Approximate values from a learned model for materials that may not exist (not simulated directly)

[ML-r²SCAN] non-crystalline HfO₂-Ta₂O₅-Lu₂O₃ (15 mol% Ta₂O₅ and 10 mol% Lu₂O₃, balance HfO₂) (remark: a learned potential made the glass): total dielectric constant (electronic + ionic) = 18
[ML-r²SCAN] amorphous As26Ge28Se46 (remark: a learned potential made the glass): total dielectric constant (electronic + ionic) = 12
[ML-r²SCAN] amorphous Y62Zr38 oxide (remark: a learned potential made the glass): total dielectric constant (electronic + ionic) = 21
[ML-r²SCAN] non-crystalline ZnO-Ga₂O₃-Al₂O₃-ZrO₂ (20.6 mol% Ga₂O₃, 8.4 mol% Al₂O₃ and 2.6 mol% ZrO₂, balance ZnO) (remark: a learned potential made the glass): total dielectric constant (electronic + ionic) = 12
[ML-r²SCAN] amorphous Si45La32Hf23 oxide (remark: a learned potential made the glass): total dielectric constant (electronic + ionic) = 13
[ML-r²SCAN] non-crystalline Al₂O₃-SiO₂-B₂O₃ (42.7 mol% Al₂O₃ and 9.9 mol% B₂O₃, balance SiO₂) (remark: a learned potential made the glass): total dielectric constant (electronic + ionic) = 6.0
[ML-r²SCAN] non-crystalline Se₅₁Ge₃₂P₁₇ (remark: a learned potential made the glass): total dielectric constant (electronic + ionic) = 13
[ML-r²SCAN] non-crystalline Al₄₈Ge₄₀As₁₂ (remark: a learned potential made the glass): total dielectric constant (electronic + ionic) = 17
[ML-r²SCAN] non-crystalline Se₆₅In₁₈Ag₁₇ (remark: a learned potential made the glass): total dielectric constant (electronic + ionic) = 20
[ML-r²SCAN] non-crystalline SnO₂-ZrO₂-HfO₂-WO₃ (28 mol% ZrO₂, 5 mol% HfO₂ and 4 mol% WO₃, balance SnO₂) (remark: a learned potential made the glass): total dielectric constant (electronic + ionic) = 17
[ML-r²SCAN] non-crystalline Ga₂O₃-doped ZrO₂ (20.5 mol% Ga₂O₃) (remark: a learned potential made the glass): total dielectric constant (electronic + ionic) = 20
[ML-r²SCAN] amorphous Y94Ca6 oxide (remark: a learned potential made the glass): total dielectric constant (electronic + ionic) = 18